Machine-learning estimates, not calculations

Formula	Theory	Separation work [J/m2]
orthorhombic Na2S5(011)/tetragonal BaMoO4(101) stack	surrogate r2SCAN+rVV10	0.39